Estimates for ideal, clean interfaces

[ML-predicted r2SCAN+rVV10] R3̄c Zr₃O(101̄1)/I4mm BaSrTi₂O₆(110) [perovskite (100)] junction (remark: this method failed a lab check: work of separation): work of separation = 2.7 J/m²
[ML-predicted r2SCAN+rVV10] P4132 Ta3Al2C(110) on C2/c Cu6Sn5(100): work of separation = 3.1 J/m²
[ML-predicted r2SCAN+rVV10] Pm3̄m YB₆(110)/I4/mcm KN₃(112) junction (remark: this method failed a lab check: work of separation): work of separation = 1.1 J/m²
[ML-predicted r2SCAN+rVV10] P6̄m2 WN(101̄0)/Pnma PtGe(001) junction: work of separation = 1.2 J/m²